Estimated by a model fitted to DFT

When orthorhombic NiSi(111)/cubic LaNi₂(110) is calculated with ML-r2SCAN+rVV10, the work of separation is 3.64 J/m^2.

When TiN(001) on a NbO(110) (niobium monoxide structure) substrate is calculated with ML-r2SCAN+rVV10 (remark: this method has passed no lab check, and failed one on pairs that react), the work of separation is 2.41 J/m^2.

We ran ML-r2SCAN+rVV10 on hexagonal Ti₅Si₃(101̄1)/orthorhombic Pd₃Te₂(010) and found that its work of separation is 3.47 J/m^2.

When tetragonal CuMnAs(001)/cubic Si(100) is calculated with ML-r2SCAN+rVV10 (remark: this method failed a lab check: work of separation), the work of separation is 3.51 J/m^2.

We ran ML-r2SCAN+rVV10 on cubic Pt(111)/cubic K(111) and found that its work of separation is 1.82 J/m^2.

When I4/mcm CuAl2(211) on P63/mmc La(0001) is calculated with ML-r2SCAN+rVV10, the work of separation is 2.56 J/m^2.

We ran ML-r2SCAN+rVV10 on orthorhombic AuSn₄(110)/cubic Cu(100) and found that its work of separation is 2.18 J/m^2.

We ran ML-r2SCAN+rVV10 on Fm-3m KI(100) on P-4m2 Ga2AsP(001) [zincblende (100)] and found that its work of separation is 0.28 J/m^2.

When W(111) (Im3̄m)/cubic Co₂MnAl(111) is calculated with ML-r2SCAN+rVV10, the work of separation is 5.74 J/m^2.

When cubic BP(110)/cubic Rb₂Se(110) is calculated with ML-r2SCAN+rVV10, the work of separation is 0.64 J/m^2.

We ran ML-r2SCAN+rVV10 on tetragonal Ba₂Nb₅O₉(001)/cubic PbS(100) (remark: this method failed a lab check: work of separation) and found that its work of separation is 1.3 J/m^2.

When trigonal IrGe₄(101̄0)/tetragonal CuPN₂(110) is calculated with ML-r2SCAN+rVV10 (remark: this method failed a lab check: work of separation), the work of separation is 1.87 J/m^2.

We ran ML-r2SCAN+rVV10 on Fm-3m HoTe(100) on Pnnm CuSe2(101) and found that its work of separation is 1.36 J/m^2.

When cubic LiI(110)/rhombohedral GeTe(112̄0) is calculated with ML-r2SCAN+rVV10, the work of separation is 0.49 J/m^2.

We ran ML-r2SCAN+rVV10 on cubic YPt₃(111)/cubic Ni₃Si(111) and found that its work of separation is 3.5 J/m^2.

We ran ML-r2SCAN+rVV10 on hexagonal MgTe(112̄0)/orthorhombic InI(010) and found that its work of separation is 0.23 J/m^2.

We ran ML-r2SCAN+rVV10 on tetragonal Cu₂ZnGeS₄(001)/cubic GaP(100) and found that its work of separation is 1.93 J/m^2.

We ran ML-r2SCAN+rVV10 on AgMg(110) on a TiAl-ended Ti₃AlC(001) (antiperovskite structure) substrate (remark: this method has passed no lab check, and failed one on pairs that react) and found that its work of separation is 2.09 J/m^2.

When hexagonal WC(112̄0)/orthorhombic RuP₂(010) is calculated with ML-r2SCAN+rVV10 (remark: this method failed a lab check: work of separation), the work of separation is 4.19 J/m^2.

When cubic Cu(100)/cubic BaS(100) is calculated with ML-r2SCAN+rVV10 (remark: this method failed a lab check: work of separation), the work of separation is 0.87 J/m^2.

We ran ML-r2SCAN+rVV10 on hexagonal Ti₂InN(0001)/hexagonal SrAg₅(101̄0) and found that its work of separation is 2.85 J/m^2.

When cubic NiSi₂(111)/hexagonal Pt₂Ge(101̄1) is calculated with ML-r2SCAN+rVV10, the work of separation is 3.05 J/m^2.

When cubic PtSn₂(111)/cubic Mg₂Ge(111) is calculated with ML-r2SCAN+rVV10 (remark: this method failed a lab check: work of separation), the work of separation is 1.51 J/m^2.

We ran ML-r2SCAN+rVV10 on Cd(0001) on V2C(110) (ζ-Fe2N structure) (remark: this method has passed no lab check, and failed one on pairs that react) and found that its work of separation is 2.27 J/m^2.

We ran ML-r2SCAN+rVV10 on rhombohedral NaTmS₂(101̄4)/rhombohedral NaInS₂(101̄4) and found that its work of separation is 1.08 J/m^2.

We ran ML-r2SCAN+rVV10 on cubic SiC₂N₄(110)/cubic NaCl(110) and found that its work of separation is 0.43 J/m^2.

We ran ML-r2SCAN+rVV10 on cubic PrHg(100)/cubic ScAl₃(100) and found that its work of separation is 2.14 J/m^2.

We ran ML-r2SCAN+rVV10 on cubic ScPd₃(110)/cubic Y₂Ti₂O₇(110) (remark: this method failed a lab check: work of separation) and found that its work of separation is 1.36 J/m^2.

We ran ML-r2SCAN+rVV10 on orthorhombic ScSi(111)/rhombohedral Ti₅Al₂C₃(0001) and found that its work of separation is 3.38 J/m^2.

We ran ML-r2SCAN+rVV10 on tetragonal Sr₃Ti₂O₇(001)/orthorhombic CaSnO₃(010) and found that its work of separation is 2.8 J/m^2.

When cubic C(100)/rhombohedral NaNO₃(101̄4) is calculated with ML-r2SCAN+rVV10, the work of separation is 0.39 J/m^2.

We ran ML-r2SCAN+rVV10 on hexagonal Hf(0001)/tetragonal In(101) and found that its work of separation is 2.78 J/m^2.